Estimates, from a fitted model

Columns: ML-estimated enthalpy of formation ΔH_f [eV/atom]; ML-estimated Debye temperature [K]; ML-estimated highest phonon frequency [cm⁻¹]; ML-estimated Young modulus [GPa]; ML-estimated modulus of rigidity [GPa]
Sr3V2Se9 | -1.2 180 325 35.5 13.5
Se₂SiH₄O₁₀ | -1.3 380 2328 55 21.9
TaVGe | -0.42 390 324 260 100
BaI₂O₇F₂ | -1.2 230 858 42.4 16.6
Ag₂O₆ | 0.13 250 922 46.5 18.2
lithium chlorate (space group P2₁3) | -0.77 360 1001 39.4 15.8
CrFeO₄ | -1.7 470 907 109 43.8
LaNiSi₃ | -0.69 440 391 179 71
FeIn₄Te₂O₅ | -1.4 240 596 71 27.1
Sr₉Cr₂As₈ | -1.1 230 275 60 24.4
Zr0.19Nb0.81N | -1.4 530 620 432 174
NbAl1.5Cu0.5 | -0.46 530 457 264 107
Fe₂Co | -0.08 470 300 211 81
CdLiN | -0.21 430 424 149 62
Ca2Ni2Mo2P2O15 | -2.4 430 1146 110 42.2
Y₅Ir₂ | -0.64 200 174 62 22.3
NiAsO₅H₃ | -1.3 450 2652 84 33.1
KH₂ClO | -1.5 270 2401 23.0 9.1
ZnH₆SO₇ | -1.3 390 3542 43.2 16.9
Bi₃Cl₁₅Y₂ | -1.6 160 311 22.6 8.7
GaGe | -0.01 290 255 85 34.6
Ce2MgC3 | -0.39 330 944 118 47.3
Li₂CdRuO₄ | -1.6 410 675 116 43.3
Cs₃LuP₃I₃Cl₁₈ | -1.3 120 490 12.0 4.69
Fe₃SiIr | -0.34 340 397 223 83
Gd₃AlS₆ | -2.1 280 421 83 32.7
I₂O₇ | -0.14 270 910 58 23.7
Br3S4 | -0.14 130 468 12.0 4.64
Lu₈O | -0.75 190 282 85 34.3
CuSbF₅ | -2.1 230 576 33.0 13.5
As₃Sr₅ | -1.2 230 184 55 22.9
Ge₀.₈Sn₀.₂ | 0.02 310 279 95 40.4